The (001) surface plane of SO₂ (#19) (from the bulk band edges) was studied in ML-HSE06, where its ionization potential (IP) equals 8.84 eV.
Within ML-r2SCAN, the (010) surface plane of RaZrSi₂O₇ (#14) (from the bulk band edges) is found to have an ionization potential (IP) of 5.97 eV.
The (211) surface of Tl2CaGeTe4 (I-42m) (from the bulk band edges) was studied in ML-r2SCAN+rVV10, where its ionization potential (IP) equals 4.74 eV.
Within ML-r2SCAN+rVV10, the (010) surface plane of Al₃Zn₄GaAg₄Te₁₂ (#8) (from the bulk band edges) is found to have an ionization potential (IP) of 5.05 eV.
Within ML-r2SCAN, the (01-12) surface plane of SrGeF₆ (#166) (from the bulk band edges) is found to have an ionization potential (IP) of 9.79 eV.
The (201) surface plane of Sr₃VCu₆O₈ (#55) (from the bulk band edges) was studied in ML-HSE06, where its ionization potential (IP) equals 4.45 eV.
The (102) surface plane of Sr₂CaNi₃Ir₂O₁₂ (#122) (from the bulk band edges) was studied in ML-HSE06, where its ionization potential (IP) equals 5.98 eV.
The (011) surface plane of BaSr₃Zn₂As₄ (#2) (from the bulk band edges) was studied in ML-r2SCAN+rVV10, where its ionization potential (IP) equals 3.10 eV.
Within ML-HSE06, the (11-20) surface plane of Ba₄OCl₆ (#186) (from the bulk band edges) is found to have an ionization potential (IP) of 6.95 eV.
The (111) surface plane of Ca₄Al₃CrSiBO₁₄ (#1) (from the bulk band edges) was studied in ML-r2SCAN+U+rVV10, where its ionization potential (IP) equals 5.53 eV.
The (130) surface plane of CaSn₂O₃ (#87) (from the bulk band edges) was studied in ML-r2SCAN, where its ionization potential (IP) equals 4.59 eV.
Within ML-HSE06, the (0001) surface of RbSmS2 (R-3m) (from the bulk band edges) (remark: 4f levels left out) is found to have an ionization potential (IP) of 2.30 eV.
Within ML-HSE06, the (0001) surface plane of WS₂ (#187) (from the bulk band edges) is found to have an ionization potential (IP) of 5.54 eV.
The (100) surface of Be5SeS4 (I-4m2) (from the bulk band edges) was studied in ML-HSE06, where its ionization potential (IP) equals 6.69 eV.
Within ML-HSE06, the (001) surface plane of Sr₉Y₆Si₃NiP₁₆ (#3) (from the bulk band edges) is found to have an ionization potential (IP) of 3.28 eV.
Within ML-HSE06, the (001) surface of Ba9Sr6Si20P30 (P21/m) (from the bulk band edges) is found to have an ionization potential (IP) of 4.60 eV.
The (010) surface of AuMoH6 (P-1) (from the bulk band edges) was studied in ML-r2SCAN+U, where its ionization potential (IP) equals 5.50 eV.
Within ML-r2SCAN, the (001) surface plane of RaMgSbF (#129) (from the bulk band edges) is found to have an ionization potential (IP) of 2.83 eV.
Within ML-r2SCAN, the (210) surface plane of Li₅GaF₈ (#212) (from the bulk band edges) is found to have an ionization potential (IP) of 8.97 eV.
The (001) surface plane of Hg₂SnSe₄ (#62) (from the bulk band edges) was studied in ML-HSE06, where its ionization potential (IP) equals 5.96 eV.
The (10-11) surface plane of CsZnF₃ (#166) (from the bulk band edges) was studied in ML-r2SCAN+U, where its ionization potential (IP) equals 6.94 eV.
The (001) surface plane of V₂O₉ (#12) (from the bulk band edges) was studied in ML-HSE06, where its ionization potential (IP) equals 8.22 eV.
Within ML-HSE06, the (010) surface plane of CrC₂O₅ (#60) (from the bulk band edges) is found to have an ionization potential (IP) of 7.22 eV.
The (001) surface plane of Mg₂Al₂SiO₇ (#4) (from the bulk band edges) was studied in ML-r2SCAN, where its ionization potential (IP) equals 8.02 eV.
The (103) surface plane of MgAl₃SnN₅ (#82) (from the bulk band edges) was studied in ML-HSE06, where its ionization potential (IP) equals 6.30 eV.
The (211) surface plane of PdF₄ (#88) (from the bulk band edges) was studied in ML-r2SCAN+U, where its ionization potential (IP) equals 9.83 eV.
Within ML-r2SCAN, the (110) surface plane of LaGa₃O₆ (#60) (from the bulk band edges) is found to have an ionization potential (IP) of 7.19 eV.
The (110) surface plane of MnS (#225) (from the bulk band edges) was studied in ML-r2SCAN, where its ionization potential (IP) equals 5.22 eV.
The (10-1) surface plane of BeMnSi₂O₆ (#15) (from the bulk band edges) was studied in ML-r2SCAN, where its ionization potential (IP) equals 6.19 eV.
The (110) surface plane of Sr₃Al₂N₄ (#15) (from the bulk band edges) was studied in ML-r2SCAN, where its ionization potential (IP) equals 2.34 eV.
Within ML-HSE06, the (01-18) surface plane of Sr₃O₂F₂ (#166) (from the bulk band edges) is found to have an ionization potential (IP) of 4.76 eV.
The (012) surface plane of SrSiO₃ (#14) (from the bulk band edges) was studied in ML-HSE06, where its ionization potential (IP) equals 7.17 eV.